cubic RbBr(100) on top of tetragonal ZrO2(001) by ML-r²SCAN+rVV10 with HSE06 band edges → valence-band offset (RbBr minus ZrO2) 1.38 eV
tetragonal ZnCN2(110) on top of tetragonal WO3(001) by ML-r²SCAN+rVV10 with HSE06 band edges → valence-band offset (ZnCN2 minus WO3) 1.22 eV
cubic CaTe(100) on top of rhombohedral ZnSnF6(01-12) by ML-r²SCAN+rVV10 with HSE06 band edges → valence-band offset (CaTe minus ZnSnF6) 5.75 eV
orthorhombic DyCl3(010) on top of cubic Cs2SnCl6(110) by ML-r²SCAN+rVV10 with HSE06 band edges (remark: 4f levels left out) → valence-band offset (DyCl3 minus Cs2SnCl6) -0.01 eV
F-43m GaN(110) on F-43m BN(110) by ML-r²SCAN+rVV10 with HSE06 band edges → valence-band offset (GaN minus BN) 0.05 eV
TiO2(112) [I41/amd] on top of orthorhombic K2SO4(001), coincidence cell 2 by ML-r²SCAN+rVV10 with HSE06 band edges → valence-band offset (TiO2 minus K2SO4) -0.62 eV
tetragonal Ba2ZrO4(001) on top of orthorhombic Ta3N5(001) by ML-r²SCAN+rVV10 with HSE06 band edges → valence-band offset (Ba2ZrO4 minus Ta3N5) -1.75 eV
orthorhombic LaBO3(100) on top of cubic BaS(100) by ML-r²SCAN+rVV10 with HSE06 band edges → valence-band offset (LaBO3 minus BaS) -1.75 eV
R-3m TlBiTe2(01-12) on Fm-3m PbTe(100) by ML-r²SCAN+rVV10 with HSE06 band edges → valence-band offset (TlBiTe2 minus PbTe) -0.08 eV
tetragonal BaZrN2(001) on top of triclinic HfZrO4(001) [baddeleyite (001)] by ML-r²SCAN+rVV10 with HSE06 band edges → valence-band offset (BaZrN2 minus HfZrO4) 3.08 eV
cubic CoCr2O4(110) on top of cubic KTaO3(110) by ML-r²SCAN+rVV10 with HSE06 band edges → valence-band offset (CoCr2O4 minus KTaO3) 1.54 eV
rhombohedral Bi2Se3(0001) on top of trigonal MgO2H2(0001) by ML-r²SCAN+rVV10 with HSE06 band edges → valence-band offset (Bi2Se3 minus MgO2H2) -0.03 eV
cubic CsAu(110) on top of cubic Dy2O3(110) by ML-r²SCAN+rVV10 with HSE06 band edges (remark: 4f levels left out) → valence-band offset (CsAu minus Dy2O3) 2.26 eV
cubic BaO(100) on top of orthorhombic Rb2S5(001) by ML-r²SCAN+rVV10 with HSE06 band edges → valence-band offset (BaO minus Rb2S5) 0.56 eV
cubic SrZrO3(100) on top of tetragonal BaHfN2(001) by ML-r²SCAN+rVV10 with HSE06 band edges → valence-band offset (SrZrO3 minus BaHfN2) -1.50 eV
cubic BaZrO3(100) on top of cubic SrS(100) by ML-r²SCAN+rVV10 with HSE06 band edges → valence-band offset (BaZrO3 minus SrS) -1.61 eV
rhombohedral RbPrSe2(10-11) on top of orthorhombic KNbO3(010), coincidence cell 4 by ML-r²SCAN+rVV10 with HSE06 band edges (remark: 4f levels left out) → valence-band offset (RbPrSe2 minus KNbO3) 2.33 eV
cubic ZnS(110) on top of SiC(110) [F-43m], coincidence cell 2 by ML-r²SCAN+rVV10 with HSE06 band edges → valence-band offset (ZnS minus SiC) -0.39 eV
tetragonal KAlF4(001) on top of orthorhombic Pb2OClF(001) by ML-r²SCAN+rVV10 with HSE06 band edges → valence-band offset (KAlF4 minus Pb2OClF) -1.34 eV
R-3m CaCN2(01-12) on Pm-3m SrZrO3(100) by ML-r²SCAN+rVV10 with HSE06 band edges → valence-band offset (CaCN2 minus SrZrO3) 0.72 eV
rhombohedral Ba2PCl(10-14) on top of tetragonal InPS4(100) by ML-r²SCAN+rVV10 with HSE06 band edges → valence-band offset (Ba2PCl minus InPS4) 1.91 eV
Fm-3m NaF(100) on R3m BaTiO3(11-20) by ML-r²SCAN+rVV10 with HSE06 band edges → valence-band offset (NaF minus BaTiO3) -2.56 eV
cubic BaSe(100) on top of rhombohedral KSmS2(10-14) by ML-r²SCAN+rVV10 with HSE06 band edges (remark: 4f levels left out) → valence-band offset (BaSe minus KSmS2) 0.37 eV
orthorhombic Al4CO4(110) on top of hexagonal MoSe2(0001) by ML-r²SCAN+rVV10 with HSE06 band edges → valence-band offset (Al4CO4 minus MoSe2) -1.63 eV
hexagonal PbI2(0001) [4H polytype] on top of monoclinic ScAl3N4(010) [wurtzite (11-20)] by ML-r²SCAN+rVV10 with HSE06 band edges → valence-band offset (PbI2 minus ScAl3N4) -0.57 eV
tetragonal CdZnTe2(100) [zincblende (110)] on top of trigonal SrMg2Sb2(10-11) by ML-r²SCAN+rVV10 with HSE06 band edges → valence-band offset (CdZnTe2 minus SrMg2Sb2) -0.55 eV
tetragonal CdZnTe2(100) [zincblende (110)] on top of orthorhombic Ba2ZnAs2(010) by ML-r²SCAN+rVV10 with HSE06 band edges → valence-band offset (CdZnTe2 minus Ba2ZnAs2) -0.56 eV
monoclinic CaAl4O7(11-1) on top of cubic Si(100) by ML-r²SCAN+rVV10 with HSE06 band edges → valence-band offset (CaAl4O7 minus Si) -3.74 eV
cubic K2Te(110) on top of tetragonal Ba3SiO5(112) by ML-r²SCAN+rVV10 with HSE06 band edges → valence-band offset (K2Te minus Ba3SiO5) 0.49 eV
Pmc21 ScAlN2(010) [wurtzite (10-10)] on R-3 Ba2BiSbO6(01-12) by ML-r²SCAN+rVV10 with HSE06 band edges → valence-band offset (ScAlN2 minus Ba2BiSbO6) -0.02 eV
hexagonal LiNbO2(0001) on top of tetragonal Ga2AsP(001) [zincblende (100)] by ML-r²SCAN+rVV10 with HSE06 band edges → valence-band offset (LiNbO2 minus Ga2AsP) 0.19 eV
F-43m CdSe(110) on P-3m1 Mg3Sb2(10-11) by ML-r²SCAN+rVV10 with HSE06 band edges → valence-band offset (CdSe minus Mg3Sb2) -1.35 eV